Output of a DFT surrogate:

We ran ML-DFT (r2SCAN) on MoNi₄/GaN(0001) and found that its interfacial energy γ is 2.07 J m⁻². When TiGe₂/ZnS(110) is calculated with ML-DFT (r2SCAN), the interfacial energy γ is 0.66 J m⁻². When V3Rh on ZnS(110) is calculated with ML-DFT (r2SCAN), the interfacial energy γ is 1.07 J m⁻². When HfH₂/3C-SiC(001) is calculated with ML-DFT (r2SCAN), the interfacial energy γ is 1.92 J m⁻². We ran ML-DFT (r2SCAN) on Bi on InAs(110) and found that its interfacial energy γ is 0.50 J m⁻². We ran ML-DFT (r2SCAN) on CuAl/InGaP₂(001) and found that its interfacial energy γ is 0.80 J m⁻². When Hf₂Ga/AlN(0001) is calculated with ML-DFT (r2SCAN), the interfacial energy γ is 1.46 J m⁻². We ran ML-DFT (r2SCAN) on Ti3Rh5 on Si(110), with segregated Te and found that its interfacial energy γ is 0.12 J m⁻². We ran ML-DFT (r2SCAN) on Yb/In₂AsP(110) and found that its interfacial energy γ is -3.12 J m⁻². When ZrPt₃/InAlAs₂(001) is calculated with ML-DFT (r2SCAN), the interfacial energy γ is 0.88 J m⁻². When YPd₃/Ge(110) is calculated with ML-DFT (r2SCAN), the interfacial energy γ is 0.15 J m⁻². We ran ML-DFT (r2SCAN) on TiZn2 on 6H-SiC(000-1) and found that its interfacial energy γ is 1.18 J m⁻². We ran ML-DFT (r2SCAN) on ScSb/ZnS(001) and found that its interfacial energy γ is -0.43 J m⁻². When Re2P on O-terminated diamond(110) is calculated with ML-DFT (r2SCAN), the interfacial energy γ is -0.03 J m⁻². We ran ML-DFT (r2SCAN) on YPt₃/AlGaAs₂(001) and found that its interfacial energy γ is 0.22 J m⁻². When ScIr/Ga₂AsSb(110) is calculated with ML-DFT (r2SCAN), the interfacial energy γ is 0.46 J m⁻².